Estimates for ideal, clean interfaces

{"formula": "Pm-3n Nb3Sn(110) on Pm-3m Sr3BiN(110)", "xc": "ML-estimated r²SCAN+rVV10", "remark": "this method failed a lab check: work of separation", "interface separation energy [J/m²]": 2.35}
{"formula": "AlSb (110) on KN₃ (001)", "xc": "ML-estimated r²SCAN+rVV10", "interface separation energy [J/m²]": 0.42}